Properties predicted by machine learning for real and hypothetical materials (not calculations)

ML-hybrid DFT (HSE06) gives the F_O defect in monoclinic O2Sr (C2/c) (remark: further charges may be stable) a transition level above valence band (+1/0) of 1.2 eV.

ML-DFT (r2SCAN) predicts that orthorhombic Mg2P19Si9Zn3 (C222) (remark: without LO-TO splitting) has a top optical phonon of 527 cm⁻¹.

ML-DFT-LDA predicts that Mo2VC (P63/mmc) has a shear modulus of 134 GPa.

ML-r²SCAN+rVV10 predicts that orthorhombic Ir2Si (001) deposited on hexagonal Y5Si3 (10-10) (remark: this method failed a lab check) has a work of separation of 4.0 J/m².

ML-r²SCAN+rVV10 gives monoclinic S5Sb2 (C2/c) a mean electron mass of 0.6 electron masses.

ML-r²SCAN with HSE06 band edges predicts that ReO3 on ZnO(0001) (remark: this method failed a lab check) has an electron barrier of 0.4 eV.

ML-DFT (r2SCAN) predicts that the tetragonal Ac2N2S2Zr (001) surface (I4/mmm) (from the bulk band edges) has an ionization potential of 4.6 eV.

ML-r²SCAN+rVV10 predicts that Rb3Na2In2Ag6Br17 (Amm2) has a mean electron mass of 0.4 electron masses.

ML-DFT (r2SCAN) predicts that a-SiO2-Y2O3-Al2O3 (molar ratio 60.1:21:18.9) (remark: a learned potential made the glass) has a static dielectric constant of 9.

ML-DFT (r2SCAN) gives orthorhombic C12Ta6Ti7 (Pnma) a predicted band gap of 0.0 eV.

ML-r²SCAN+rVV10 gives the (10-1) surface of CdZn4Te5 (P21) an ionization potential of 5.5 eV.

ML-hybrid DFT (HSE06) gives W on Ti's site in Al2TiO5 (Cmcm) (remark: further charges may be stable) a transition level above valence band (+1/0) of 3.8 eV.